ML estimates for materials that may not exist (not simulated directly):

At the ML-DFT (r2SCAN) level, La6Cu2B (P4/nmm) shows a plasma frequency ωp of 2.58 eV.

At the ML-DFT (r2SCAN) level, Au2SnAl2 (P4/mbm) shows a plasma frequency ωp of 6.47 eV.

According to ML-DFT (r2SCAN), WTmPd6 (P4/mmm) has a plasma frequency ωp of 3.07 eV.

At the ML-DFT (r2SCAN) level, In2Zn5Al (Pbam) shows a plasma frequency ωp of 9.00 eV.

According to ML-DFT (r2SCAN), NiPd4Ag2 (Cmmm) has a plasma frequency ωp of 5.44 eV.

At the ML-DFT (r2SCAN) level, YPd2Ga (Cmcm) shows a plasma frequency ωp of 4.48 eV.

According to ML-DFT (r2SCAN), MnFe5B3 (I4/mcm) has a plasma frequency ωp of 3.56 eV.

At the ML-DFT (r2SCAN) level, Au4Cu5Ag (P4/mmm) shows a plasma frequency ωp of 7.95 eV.

According to ML-r²SCAN+rVV10, Hg2TeSe (I-42d) has a plasma frequency ωp of 0.53 eV.

According to ML-DFT (r2SCAN), NbPd5Zn4 (P4/mmm) has a plasma frequency ωp of 5.39 eV.

At the ML-DFT (r2SCAN) level, Zr4PdGa (P4/mcc) shows a plasma frequency ωp of 2.66 eV.

According to ML-DFT (r2SCAN), Ti3Fe5Co6Rh6 (P-3m1) has a plasma frequency ωp of 3.34 eV.

According to ML-DFT (r2SCAN), Ca2Au2Ga (Immm) has a plasma frequency ωp of 4.70 eV.

According to ML-DFT (r2SCAN), Sn8P (I4/mmm) has a plasma frequency ωp of 8.21 eV.

According to ML-DFT (r2SCAN), ScRhZn4 (P6/mmm) has a plasma frequency ωp of 4.80 eV.

At the ML-DFT (r2SCAN) level, YLa5Al6 (Amm2) shows a plasma frequency ωp of 2.25 eV.

According to ML-r²SCAN+rVV10, Rb2MnCl (Cmcm) has a plasma frequency ωp of 1.36 eV.

At the ML-DFT (r2SCAN) level, Sc4NiIr (F-43m) shows a plasma frequency ωp of 1.24 eV.

According to ML-r²SCAN+rVV10, Tl7PtS12 (P6_3mc) has a plasma frequency ωp of 1.31 eV.

At the ML-DFT (r2SCAN) level, Mn3Si10Au3 (P-1) shows a plasma frequency ωp of 1.85 eV.

At the ML-DFT (r2SCAN) level, Y4RhAg3 (P4/mmm) shows a plasma frequency ωp of 4.92 eV.

At the ML-DFT (r2SCAN) level, Y4Sc2Zn2Ga (R-3) shows a plasma frequency ωp of 1.82 eV.

At the ML-DFT (r2SCAN) level, LaAgZnSi2 (I-4m2) shows a plasma frequency ωp of 3.60 eV.

According to ML-DFT (r2SCAN), Mg14GaAl (Amm2) has a plasma frequency ωp of 5.92 eV.